Q: What does ML-hybrid DFT (HSE06) give for the (010) face of SnGa2O4 [Pbcn, No. 60] (from the bulk band edges)?
A: The ionization energy is 5.9 eV.

Task: estimate the ML-DFT (r2SCAN) result for the (20-1) face of Ag7CdIn4 [C2/m, No. 12].
Answer: surface energy 0.7 J/m²

Task: estimate the ML-DFT (r2SCAN) result for non-crystalline Na0.74Ge0.26O0.89 (remark: a learned potential made the glass).
Answer: static dielectric constant 8

Q: What does ML-DFT (r2SCAN) give for non-crystalline Zn0.47Ga0.4Sn0.13O1.33 (remark: a learned potential made the glass)?
A: The static dielectric constant is 13.

Task: estimate the ML-r²SCAN+rVV10 result for Nb3SeTe3 [P63/m, No. 176].
Answer: bulk modulus 70 GPa

Q: What does ML-hybrid DFT (HSE06) give for the (20-1) face of LaSi3Se9I2 [C2/m, No. 12] (from the bulk band edges)?
A: The ionization energy is 6.2 eV.

Task: estimate the ML-DFT (r2SCAN) result for the (001) face of Ti3Tl8Ga [P4/mmm, No. 123].
Answer: surface energy 0.4 J/m²

Q: What does ML-DFT (r2SCAN) give for the (001) face of MnAu [P4/mmm, No. 123]?
A: The work function is 4.3 eV.